Compound	Symmetry	Method	Ratio of bulk modulus to shear modulus
La2CaAl3	P63/mmc	ML-DFT (r2SCAN)	1.5
Y6Ge6PtRh4	P4mm	ML-DFT (r2SCAN)	2.0
FeGa3O6	Cm	ML-DFT (r2SCAN)	2.5
GeYSb2S4	P6_3/m	ML-DFT (r2SCAN)	2.6